NaMg4P3 (P4/mnc); ML-r2SCAN+rVV10; hole mass: 1.04 m_e
Zn2GeSiN4 (Fmmm); ML-r2SCAN and r2SCAN+rVV10; electronic permittivity: 5.18
graphite/monolayer ZrS3 junction; ML-r2SCAN+rVV10; unrelaxed work of separation: 0.32 J/m²
BaPdSb2 (P4/nmm); ML-r2SCAN; predicted band gap: 0.00 eV
SrZnTe2 (Pnma); ML-DD-RSH-CAM with spin-orbit coupling; predicted band gap: 2.03 eV
RuTa3S6 (P6322); ML-PBEsol; resistivity at 300 K: 79 μΩ cm
CrSbRuPt (P-62m); ML-r2SCAN; predicted band gap: 0.00 eV
ZrBi(10-10) surface (P63/mmc); ML-RPBE; adsorption energy of CO by RPBE: -1.75 eV